Estimates, from a fitted model

Columns: ML-estimated Debye temperature [K]; ML-estimated coefficient of thermal expansion [10⁻⁶ K⁻¹]; ML-estimated bulk modulus [GPa]; ML-estimated shear modulus G [GPa]; ML-estimated ΔH_f [eV/at.]
ScPB, 662, 8.6, 129, 96, -1.12
TaFe1.23S0.6Te2.4, 190, 15.9, 39.6, 22.0, -0.42
FeNi2, 451, 12.0, 179, 80, -0.08
SnPd2Sm, 197, 15.3, 105, 24.2, -0.91
NdNiCa3O6, 442, 13.0, 127, 62, -2.91
Cu2GaMn, 300, 17.9, 108, 42.7, -0.12
Cu0.85Pd0.15, 327, 15.4, 148, 48.4, -0.07
GaLuS3, 256, 9.1, 52, 26.0, -1.60